Compound & Symmetry & Theory & Interband ε2 at 5 eV \\
\hline
Hf₈Zr₄Zn₆SbPd₂ & Cmcm & ML-r²SCAN & 9 \\
AlVCaGe₂ & I4̄m2 & ML-r²SCAN & 11 \\
Ta₂AlTe₉Pb₂S₂ & P4/mmm & ML-r²SCAN & 8.4 \\
Ru₅Hf₂YB₂ & Cmmm & ML-r²SCAN & 13 \\
Cu₆Hf₂Mg & P6/mmm & ML-r²SCAN & 6.8 \\
La2Sc10Mn2Sn & P-3m1 & ML-r²SCAN & 5.7 \\
TiHfSc₂As₄ & P2/m & ML-r²SCAN & 10 \\
AuPd₂Ca & R3̄m & ML-r²SCAN & 4.8 \\